# Approximate values from a learned model for possibly hypothetical materials

Formula & Space group & Functional & Result \\
\hline
La$_5$Zr$_6$Ti$_3$Au$_{16}$ & P-6, no. 174 & ML-r²SCAN & second-order elastic constant C$_{12}$ 90 GPa \\
Ca4AlO7 & P21 & ML-r²SCAN & predicted band gap volume deformation potential 0.01 eV \\